# Learned estimates of DFT results for real and hypothetical materials (not calculations)

Li6Y2ZnIr2Rh4 (space group P-42m) by ML-DFT-r2SCAN => crystal binding energy relative to isolated atoms 4.0 eV per atom
As1 In1 O4 (space group No. 156) by ML-DFT-r2SCAN => crystal binding energy relative to isolated atoms 4.3 eV per atom
Bi4 Mn4 W1 (space group No. 87) by ML-DFT-r2SCAN => crystal binding energy relative to isolated atoms 3.2 eV per atom
Mg3 O1 Zr3 (space group No. 227) by ML-r2SCAN+rVV10 => crystal binding energy relative to isolated atoms 4.7 eV per atom
Sc3Y5S8 (space group R-3m) by ML-DFT-r2SCAN => crystal binding energy relative to isolated atoms 5.7 eV per atom
Ge3 Pt3 Y1 (space group No. 176) by ML-r2SCAN+rVV10 => crystal binding energy relative to isolated atoms 5.7 eV per atom
Au8 Cu2 Zr1 (space group No. 12) by ML-DFT-r2SCAN => crystal binding energy relative to isolated atoms 3.9 eV per atom
La1 O1 Ru1 Te2 (space group No. 12) by ML-DFT-r2SCAN => crystal binding energy relative to isolated atoms 5.1 eV per atom